Estimates, from a fitted model

# ML-estimated bandgap [eV]; ML-estimated formation enthalpy [eV/atom]
HfS0.55Se1.45 is 1.33 -1.6
Na2GeWO6 is 3.65 -2.2
Al0.46In0.54N is 2.68 -0.77
LiNa2Sb is 1.28 -0.59
Si0.89Ge0.11 is 1.02 -0.05
Ge2B3CaHO9 is 5.46 -2.4
NiC2Cl2N2 is 3.30 -0.15
Bi2InTl2HO7 is 2.53 -1.2
Ho4HfS4O4 is 2.43 -3.2
Hg0.95Cd0.05Te is 0.16 -0.18
FeCl3O9 is 3.00 -0.30
LiCl0.99F0.01 is 9.18 -2.1
Li0.4Ag1.6In2SiS6 is 2.65 -0.71
Al4CdSb4Se is 1.63 -0.37
Rb1.53Dy2Cu2.47Se5 is 1.67 -1.4
CrLuTeO6 is 2.83 -2.4
Na2SiBi2O6 is 3.44 -2.0
HgInAl2S4 is 2.39 -1.0
Ba0.92Sr0.08TiO3 (space group P4mm) is 3.29 -3.5
In0.95Ga0.05As is 0.45 -0.29
KCrO3 is 1.42 -2.0
Eu2CaSi2S6O is 2.43 -2.0
SiZn0.68Mn0.32N2 is 3.94 -1.0
NaAlS2 (space group I-42d) is 4.50 -1.5
Rb2PdBr2.78Cl1.22 is 1.71 -1.5
Zr4Ba2O9F2 is 4.80 -3.8
Ce4Ge3O12 is 3.19 -3.1
SiS (space group Fm-3m) is 1.16 -0.33
KErGeSe4 is 2.20 -1.3
Zr0.25Ti0.75O2 (space group P4_2/mnm) is 3.23 -3.4
Tl4MgTeSe2S6 is 1.46 -0.40
Na0.5Rb0.5La2TaO6 is 4.50 -3.3